Surrogate-model predictions

HfO2 (Pca21), 1NN complex of the N_i defect with one Lu atom in place of a host Hf atom
functional: surrogate HSE06
binding energy in the neutral charge state: 2.36 eV